Approximate values from a learned model for possibly hypothetical materials (not simulated directly).

[ML-DFT-r2SCAN] Hf2Zn2CrMo6Pt (P4/nmm), Mo/Cr site exchange, charge: 0: formation energy of a pair of neighbouring anti-site defects = -0.14 eV
[ML-DFT-r2SCAN] La3In5 (Cmcm), In and La on each other's sites, charge: 0: formation energy of a pair of neighbouring anti-site defects = 1.86 eV
[ML-r2SCAN+rVV10] BeAl2SiAs4 (I-4), Si/Be site exchange, charge: 0: formation energy of a pair of neighbouring anti-site defects = 1.19 eV
[ML-DFT-r2SCAN] KSnAs (P6_3mc), K/As site exchange, charge: 0: formation energy of a pair of neighbouring anti-site defects = 2.88 eV
[ML-DFT-r2SCAN] SrHfO3 (strontium hafnate) (Pnma), Sr/Hf site exchange, charge: 0: formation energy of a pair of neighbouring anti-site defects = 4.15 eV
[ML-DFT-r2SCAN] La2NiGe3 (P6/mmm), Ge/La site exchange, charge: 0: formation energy of a pair of neighbouring anti-site defects = 5.05 eV
[ML-DFT-r2SCAN] Ta3B2 (P4/mbm), B and Ta on each other's sites, charge: 0: formation energy of a pair of neighbouring anti-site defects = 10.21 eV
[ML-DFT-r2SCAN] Sn4MgPd5 (P4/mmm), Mg/Sn site exchange, charge: 0: formation energy of a pair of neighbouring anti-site defects = 0.12 eV